Neural-network predictions for possibly hypothetical materials (not first-principles results)

formula & space group & case & theory & remark & result \\
\hline
monoclinic C13H13ClN2O3 & P2_1, no. 4 & - & ML-r2SCAN+rVV10 & - & formation enthalpy -0.21 eV atom⁻¹ \\
Rb2Ni2BeS4 & Fmmm & - & ML-r²SCAN & - & electron effective mass m* 1.32 mₑ \\
InxGa1−xAs (x = 0.625)/GaAs1−xSbx (x = 0.9375) interface grown on In0.375Al0.625As(001) & - & - & ML-HSE06 with spin–orbit coupling & this method failed a lab check & E_v(In0.625Ga0.375As) - E_v(GaAs0.0625Sb0.9375) -0.78 eV \\
trigonal RbPbBa3Si2Te6 & P312, no. 149 & (10-10) face & ML-r2SCAN+rVV10 & - & surface energy per unit area 0.41 J m⁻² \\
tetragonal Cu6In intermetallic & P4/nmm, no. 129 & - & ML-r²SCAN & - & Drude plasma frequency 7.85 eV \\
amorphous Zr58In42 oxynitride with 42% N & - & - & ML-r2SCAN+rVV10 & a learned potential made the glass & formation energy per atom (E_form) -2.17 eV atom⁻¹ \\
KNbO3/Sr0.5Ca0.5Sn0.25Ti0.75O3 on AgTaO3(001) & - & - & an ML model of a dielectric-dependent hybrid with spin–orbit coupling & this method failed a lab check & E_c(Sr0.5Ca0.5Sn0.25Ti0.75O3) - E_c(KNbO3) 0.94 eV \\
hexagonal hafnium manganese nitride Hf3MnN4 & P6_3/mmc, no. 194 & - & ML-r²SCAN & - & shear modulus G 132 GPa \\
tetragonal CdTe6O13 & P4/mnc, no. 128 & - & ML-r2SCAN+U & - & shear modulus G 27.8 GPa \\
rhombohedral SrGa6Si2O14 & R-3, no. 148 & (10-14) face & ML-RPBE & - & ΔE_N (RPBE) 2.01 eV \\
monoclinic tin tungsten oxide Sn2WO4 & P2_1/c, no. 14 & - & ML-r2SCAN+rVV10 & - & predicted energy gap 0.00 eV \\
rhombohedral Ti2CF & R-3m, no. 166 & - & ML-r²SCAN & - & Drude plasma frequency 4.08 eV \\
amorphous Al0.44Y0.42Ge0.14O1.57 & - & - & ML-r²SCAN & a learned potential made the glass & predicted bandgap with tail states 4.11 eV \\
monoclinic Mg3(PO4)2 & P2_1/c, no. 14 & temperature: 300 & ML-r²SCAN & - & average lattice thermal conductivity κ_L at 300 K without isotope scattering (Boltzmann transport equation, r2SCAN) 8.2 W/(m K) \\
CaZrxSn1−xO3 (x = 0.5)/KTaxNb1−xO3 (x = 0.5) interface grown on PbHfO3(001) & - & - & an ML model of a dielectric-dependent hybrid with spin–orbit coupling & this method failed a lab check & E_c(KTa0.5Nb0.5O3) - E_c(CaZr0.5Sn0.5O3) -2.58 eV \\
amorphous hafnium aluminum oxynitride (Al/(Hf+Al) = 0.21, N/(N+O) = 0.5) & - & - & ML-r2SCAN+rVV10 & a learned potential made the glass & formation energy per atom (E_form) -2.60 eV atom⁻¹ \\